1. triclinic C$_{17}$H$_{15}$BrO$_{4}$ [P-1]: ML-r2SCAN+rVV10 energy difference between the first and second conduction bands 0.05 eV
2. monoclinic Al$_{7}$Au$_{4}$Y$_{3}$ [C2/m]: ML-DFT-r2SCAN elastic stiffness constant C$_{44}$ 73.2 GPa
3. cubic Ir$_{6}$Mg$_{2}$B [Fm-3m]: ML-DFT-r2SCAN estimated energy gap including spin-orbit interaction 0.00 eV
4. hexagonal AlCuV$_{4}$C$_{2}$ [P-6m2]: ML-DFT-r2SCAN imaginary part of the interband dielectric function at 3 eV 15.5
5. orthorhombic CaBa$_{3}$O$_{4}$ [Cmmm]: ML-DFT-r2SCAN ZPE 33.4 meV atom⁻¹
6. rhombohedral YRbO$_{2}$ [R-3m], T = 300 K: ML-DFT-r2SCAN phononic part of the thermal conductivity 8.0 W/mK
7. tetragonal Fe$_{8}$La$_{7}$SrGe$_{24}$ [I4mm]: ML-DFT-r2SCAN ρλ along the most favorable axis 30.2 ×10⁻¹⁶ Ω m²
8. orthorhombic Sn$_{7}$Ti$_{3}$O$_{20}$ [Cmmm], antimony dopant on a tin site (SbSn): ML-r2SCAN with HSE06 band edges (remark: further charges may be stable) (+1/0) charge transition level below the CBM 0.64 eV
9. triclinic MoFr$_{2}$Te$_{3}$O$_{12}$ [P-1]: ML-r2SCAN+U magnetic moment per atom 0.000 μ_B/atom
10. triclinic Zn$_{2}$MgHf$_{3}$O$_{9}$ [P1]: ML-r2SCAN, of the electrons alone, at long wavelengths birefringence 0.044
11. trigonal LaRb$_{2}$NaAs$_{2}$ [P-3m1]: ML-r2SCAN shifted to the HSE06 gap refractive index for 589 nm light polarised parallel to the c-axis 3.45
12. BaSr2Ta4Zn [I-42m]: ML-DFT-r2SCAN ρλ along the most favorable axis 20.7 ×10⁻¹⁶ Ω m²
13. Sr2SnSb2 [Cmc21]: ML-r2SCAN+rVV10 elastic stiffness constant C$_{66}$ 24.0 GPa
14. monoclinic C$_{10}$H$_{12}$N$_{2}$O$_{2}$ [P2$_{1}$]: ML-r2SCAN+rVV10 shifted to the HSE06 gap birefringence (λ = 589 nm) 0.28
15. orthorhombic RbBaPO$_{4}$ (rubidium barium phosphate) [Pnma]: ML-DFT-r2SCAN hole effective mass along [001] 6.5 m_0
16. triclinic CaLaSbWO$_{6}$ [P1]: ML-DFT-HSE06 α$_{el}$ 20.3 Å³ per formula unit